Machine-learning estimates, not calculations

Task: estimate the ML-estimated HSE06 result for W on Ge's site next to interstitial Co in quartz-type GeO2.
Answer: binding energy (Fermi level at the conduction band's bottom) 0.86 eV

Q: What does surrogate HSE06 give for a single Al atom replacing Si paired with O occupying one Si site at nearest-neighbour distance in 4H-SiC (remark: shallow levels aren't counted)?
A: The +1/0 thermodynamic level below the CBM is 2.05 eV.

Task: estimate the ML-predicted HSE06 result for a nearest-neighbor pair of a copper interstitial and tungsten at a hafnium site in monoclinic HfO2 (space group P21/c).
Answer: energy lowering upon pairing, W_Hf(-1) + Cu_i(+1) → W_Hf–Cu_i(0) 0.87 eV

Q: What does ML-HSE06 give for Ti on the Si sublattice immediately neighbouring N at a site normally held by Si in sinoite (Si2N2O)?
A: The Fermi-level-dependent binding energy at mid-gap is 0.88 eV.

Task: estimate the ML-estimated HSE06 result for a complex of an iron atom occupying an aluminum site and zirconium replacing an aluminum atom in wurtzite AlN (space group P63mc).
Answer: pair binding energy (Fe_Al(-1) + Zr_Al(0) → Fe_Al–Zr_Al(-1)) 0.64 eV

Task: estimate the ML-predicted HSE06 result for the P_N-O_i complex in wurtzite GaN (space group P63mc) (remark: shallow levels aren't counted).
Answer: thermodynamic charge transition level (+2/0) from the valence band 0.98 eV

Task: estimate the ML-HSE06 result for the first-neighbour pair formed by F substituting for O and interstitial Cr in MgO (space group Fm-3m) (remark: shallow levels aren't counted).
Answer: energy of the +1/0 transition above the valence band top 6.26 eV

Q: What does ML-estimated HSE06 give for substitutional Se on the As sublattice next to a vacant Ga site in zinc-blende GaAs?
A: The E_B (neutral) is 2.01 eV.

Task: estimate the estimated HSE06 result for a fluorine atom occupying an oxygen site next to lithium substituting for lanthanum in hexagonal La2O3 (remark: shallow levels aren't counted).
Answer: +1/-1 charge-state transition energy above the VBM 1.18 eV

Q: What does estimated r2SCAN meta-GGA give for diffusion of interstitial vanadium in rhombohedral lithium tantalate (q = +2)?
A: The migration barrier is 2.02 eV.

Q: What does surrogate HSE06 give for interstitial Fe beside a Mg atom occupying a Hf site in HfZrO4 (space group Pc) (an ordered alloy)?
A: The fixed-charge binding energy for Mg_Hf(-2) + Fe_i(+2) → Mg_Hf–Fe_i(0) is 1.48 eV.

Q: What does estimated r2SCAN give for Co_int [+2] in ZnS (zinc-blende)?
A: The migration barrier is 0.48 eV.

Q: What does estimated HSE06 give for As on the O sublattice and Fe occupying one Zr site on neighbouring sites in monoclinic ZrO2 (remark: shallow levels aren't counted)?
A: The 0/-1 level relative to the VBM is 2.79 eV.

Task: estimate the ML-estimated HSE06 result for S on Te's site next to interstitial H in sphalerite ZnTe (remark: shallow levels aren't counted).
Answer: transition level above valence band (+1/-1) 1.23 eV

Q: What does ML-HSE06 give for a C_Al substitution paired with a Sc_Al substitution in α-Al2O3 (space group R-3c)?
A: The binding energy (attraction positive) for C_Al(-1) + Sc_Al(0) → C_Al–Sc_Al(-1) is 0.73 eV.

Q: What does ML-HSE06 give for Ca on Si's site next to interstitial F in α-quartz SiO2?
A: The fixed-charge binding energy for Ca_Si(+1) + F_i(+1) → Ca_Si–F_i(+2) is 1.56 eV.

Q: What does surrogate HSE06 give for As on O's site next to F on O's site in rutile TiO2?
A: The binding energy (positive if they attract) (Fermi level at the host's own trapped hole's level) is -0.21 eV.

Q: What does ML-estimated HSE06 give for the nearest-neighbour pair of a single Cl interstitial and an extra O atom between lattice sites in 2H-MoS2 (space group P63/mmc) (remark: shallow levels aren't counted)?
A: The transition level above valence band (+1/0) is 0.9 eV.

Q: What does ML-estimated HSE06 give for Ge substituting for Sc immediately neighbouring substitutional Mo on the Sc site in C-type Sc2O3?
A: The binding energy of the pair in charge state -4 is 0.13 eV.

Task: estimate the ML-HSE06 result for the Zr_B-Cu_i complex in bulk hexagonal BN.
Answer: binding energy of the neutral pair 2.45 eV

Task: estimate the ML-HSE06 result for a complex of a B_Y substitution and Zn replacing an Y atom in bixbyite Y2O3.
Answer: fixed-charge binding energy for B_Y(+1) + Zn_Y(+1) → B_Y–Zn_Y(+2) 0.95 eV

Q: What does ML-estimated HSE06 give for the 1NN complex of a single Y atom replacing Si with Ag substituting for Si in β-Si3N4?
A: The pair binding energy (Ag_Si(-2) + Y_Si(-1) → Ag_Si–Y_Si(-3)) is -0.53 eV.

Task: estimate the estimated HSE06 result for the Cl_S-Zr_W complex in 2H-WS2 (space group P63/mmc) (remark: shallow levels aren't counted).
Answer: 0/-1 level relative to the VBM 0.08 eV

Q: What does estimated HSE06 give for the Ag_Zn-C_O pair in wurtzite ZnO?
A: The binding energy (positive if they attract) (Ag_Zn(-1) + C_O(0) → Ag_Zn–C_O(-1)) is 0.36 eV.

Task: estimate the surrogate HSE06 result for the Ga-on-Si substitution next to a single Pt atom replacing Si in zinc-blende SiGe (an ordered alloy) (remark: shallow levels aren't counted).
Answer: ε(-1/-2) referenced to the valence band edge 0.82 eV

Q: What does ML-HSE06 give for As in place of one In atom paired with B in place of one In atom in bixbyite In2O3 (space group Ia-3)?
A: The association energy for As_In(0) + B_In(0) → As_In–B_In(0) is 0.54 eV.

Task: estimate the ML-predicted HSE06 result for a complex of a single Ga atom replacing Si and the Si-on-Hf substitution at nearest-neighbour separation in hafnon, HfSiO4.
Answer: fixed-charge binding energy (q = -1) 0.67 eV

Task: estimate the surrogate HSE06 result for the Pd_Si-Cr_i complex in silicon (remark: shallow levels aren't counted).
Answer: +1/0 ionization level above the VBM 0.36 eV

Q: What does estimated HSE06 give for a nearest-neighbor pair of a Re atom occupying a Ga site and Ca substituting for Ga in β-Ga2O3?
A: The neutral-state association energy is 3.36 eV.

Q: What does ML-predicted HSE06 give for the H_i defect adjacent to substitutional Mn on the C site in diamond?
A: The binding energy of the neutral pair is 2.15 eV.

Task: estimate the ML-estimated r2SCAN result for Fe_i with charge +1 in cuprite Cu2O.
Answer: hopping barrier for long-range diffusion 0.45 eV

Task: estimate the ML-estimated HSE06 result for the nearest-neighbour pair of the Ga_Cd substitutional defect and Y on the Cd sublattice in zinc-blende CdTe.
Answer: stabilization energy of the pair in Ga_Cd(+1) + Y_Cd(+1) → Ga_Cd–Y_Cd(+2) -0.2 eV